Estimated by a model fitted to DFT

Formula & Symmetry & System & Functional & Result \\
\hline
monoclinic hafnium(IV) oxide & - & silicon-on-oxygen substitution next to interstitial fluorine & estimated HSE06 hybrid DFT & binding energy (positive if they attract) (Si_O(-2) + F_i(-1) → Si_O–F_i(-3)) 0.22 eV \\
monoclinic ZrO2 & P21/c & interstitial Fe next to interstitial Li & ML-HSE06 hybrid DFT & binding energy (positive if they attract) (Fe_i(+1) + Li_i(+1) → Fe_i–Li_i(+2)) -0.09 eV \\
2H-MoS2 & P63/mmc & Hf on Mo's site next to P on S's site & ML-HSE06 hybrid DFT & binding energy (positive if they attract) (Fermi level at the conduction band's bottom) -1.09 eV \\
sapphire (aluminum(III) oxide) & - & lithium-on-aluminum substitution next to an oxygen vacancy defect & estimated HSE06 hybrid DFT & binding energy (positive if they attract) (Li_Al(-2) + v_O(0) → Li_Al–v_O(-2)) 0.24 eV \\
2H-tungsten(IV) selenide & P6_3/mmc & magnesium-on-tungsten substitution next to a niobium-on-tungsten substitution & ML-estimated HSE06 hybrid DFT & binding energy (positive if they attract) (Fermi level at the valence band's top) 0.48 eV \\
rutile SnO2 & P42/mnm & B on Sn's site next to Ca on Sn's site & ML-HSE06 hybrid DFT & binding energy (positive if they attract) (B_Sn(0) + Ca_Sn(0) → B_Sn–Ca_Sn(0)) 1.69 eV \\
cubic diindium trioxide & - & niobium-on-indium substitution next to a tin-on-indium substitution & ML-HSE06 hybrid DFT & binding energy (positive if they attract) (Nb_In(+2) + Sn_In(+1) → Nb_In–Sn_In(+3)) -0.63 eV \\
indium gallium zinc oxide & P2/m & aluminum-on-zinc substitution next to a strontium-on-gallium substitution, ordered arrangement of the alloy atoms & ML-estimated HSE06 hybrid DFT & binding energy (positive if they attract) (Al_Zn(+1) + Sr_Ga(-1) → Al_Zn–Sr_Ga(0)) 0.43 eV \\
zinc-blende gallium monoarsenide & - & indium-on-gallium substitution next to interstitial nitrogen & ML-predicted HSE06 hybrid DFT & binding energy (positive if they attract) (In_Ga(0) + N_i(-1) → In_Ga–N_i(-1)) 0.06 eV \\
sinoite (disilicon dinitride oxide) & - & boron-on-silicon substitution next to antisite oxygen on the nitrogen sublattice & estimated HSE06 hybrid DFT & binding energy (positive if they attract) (B_Si(-1) + O_N(+1) → B_Si–O_N(0)) 2.36 eV \\
hafnium(IV) silicate & I4_1/amd & cadmium-on-hafnium substitution next to a fluorine-on-oxygen substitution & ML-predicted HSE06 hybrid DFT & binding energy (positive if they attract) (Cd_Hf(-2) + F_O(-1) → Cd_Hf–F_O(-3)) -0.17 eV \\
zincite (zinc monoxide) & - & silver-on-zinc substitution next to a germanium-on-zinc substitution & ML-estimated HSE06 hybrid DFT & binding energy (positive if they attract) (Fermi level at the conduction band's bottom) 0.91 eV \\
cubic ceric oxide & - & copper-on-cerium substitution next to a zinc-on-cerium substitution & surrogate HSE06 hybrid DFT & binding energy (positive if they attract) (Cu_Ce(+2) + Zn_Ce(+1) → Cu_Ce–Zn_Ce(+3)) 0.73 eV \\
4H-carborundum & - & vanadium-on-silicon substitution next to interstitial beryllium & ML-predicted HSE06 hybrid DFT & binding energy (positive if they attract) (between neutral defects) 1.3 eV \\
ordered Hf0.5Zr0.5O2 & Pc & phosphorus-on-oxygen substitution next to interstitial potassium, ordered arrangement of the alloy atoms & estimated HSE06 hybrid DFT & binding energy (positive if they attract) (Fermi level at the host's own trapped hole's level) -0.71 eV \\
α-quartz silicon(IV) oxide & P3_221 & germanium-on-silicon substitution next to a native silicon interstitial & ML-HSE06 hybrid DFT & binding energy (positive if they attract) (Fermi level at the valence band's top) 0.43 eV \\
diamond cubic elemental silicon & - & interstitial chlorine next to interstitial vanadium & ML-estimated HSE06 hybrid DFT & binding energy (positive if they attract) (Fermi level at mid-gap) 0.67 eV \\
wurtzite aluminium nitride & P6_3mc & lanthanum-on-aluminum substitution next to an oxygen-on-nitrogen substitution & ML-predicted HSE06 hybrid DFT & binding energy (positive if they attract) (La_Al(0) + O_N(+1) → La_Al–O_N(+1)) 0.74 eV \\
hexagonal lanthanum sesquioxide & - & carbon-on-lanthanum substitution next to a carbon-on-oxygen substitution & surrogate HSE06 hybrid DFT & binding energy (positive if they attract) (C_La(+1) + C_O(-2) → C_La–C_O(-1)) 3.06 eV \\
zinc-blende Si0.5Ge0.5 & - & interstitial potassium next to interstitial nickel, ordered arrangement of the alloy atoms & ML-estimated HSE06 hybrid DFT & binding energy (positive if they attract) (K_i(+1) + Ni_i(0) → K_i–Ni_i(+1)) 0.11 eV \\
zircon (ZrSiO4) & - & phosphorus-on-oxygen substitution next to a strontium-on-zirconium substitution & ML-predicted HSE06 hybrid DFT & binding energy (positive if they attract) (P_O(-1) + Sr_Zr(-2) → P_O–Sr_Zr(-3)) -0.67 eV \\
hexagonal boron nitride & - & beryllium-on-boron substitution next to a copper-on-boron substitution & surrogate HSE06 hybrid DFT & binding energy (positive if they attract) (Be_B(-1) + Cu_B(-2) → Be_B–Cu_B(-3)) -1.75 eV \\
wurtzite beryllium monoxide & P6_3mc & selenium-on-oxygen substitution next to an yttrium-on-beryllium substitution & estimated HSE06 hybrid DFT & binding energy (positive if they attract) (Se_O(-2) + Y_Be(-1) → Se_O–Y_Be(-3)) 1.43 eV \\
tungstenite (tungsten(IV) sulfide) & P6_3/mmc & arsenic-on-sulfur substitution next to interstitial beryllium & ML-HSE06 hybrid DFT & binding energy (positive if they attract) (Fermi level at the valence band's top) 1.21 eV \\